Estimates, from a fitted model

Each compound, then its ML-estimated work function [electronvolts]
Al6Au: 4.29
Zr0.74Hf0.26C0.82 (space group Fm-3m): 3.44
FeSrSeF: 3.41
MnBaTeF: 3.64
Cr1.94Bi0.06O3: 4.91
La0.4Gd0.6B6.09: 2.94
CrTa: 4.59
CsSnH3: 3.32
ZrS0.1Se1.9: 5.30
TlBi0.49Sb0.51Te2: 4.76
Ir6PtSeS9: 5.56
AsCl2O2F6: 6.32
Au6Ba: 4.33
CoAsO2: 5.19
Te2Se: 5.01
Si0.17Ge0.83: 4.87
Ar0.8Eu0.2: 3.17
PbBi0.13Sb1.87Te4: 5.04
AgTe2: 5.00
Hg2NI: 4.98
CaW2Se5: 4.62
Mg0.06Hg0.94S (space group P3221, no. 154): 5.39
Ag1.99S0.6Te0.4: 4.95
Sr0.96Fe2Ge0.04As2: 2.67
CaTl2.7Sn0.3: 3.68
neodymium sulfide iodide (NdSI): 4.59
ordered HgS0.5Te0.5: 5.06
CCuNO: 5.28
Bi2HgSe4: 5.27
cesium hexafluorostannate (Cs2SnF6) (space group I4/mmm, no. 139): 4.56
CoNa2O2: 3.28
Pb2NiS3: 4.78